Machine-learning estimates for real and hypothetical materials

ML-r2SCAN+rVV10 run on Ag2Rb2Se4Zr (C222) finished: mean electron effective mass = 0.42 electron masses
ML-r2SCAN+rVV10 run on ZnSiAs2 (zinc silicon arsenide) (C222) finished: mean electron effective mass = 0.32 electron masses
ML-r²SCAN run on RbEu(SeO4)2 (P-3) finished: mean electron effective mass = 18.6 electron masses
ML-r²SCAN run on KCoC4O4 (I-4) finished: mean electron effective mass = 3.7 electron masses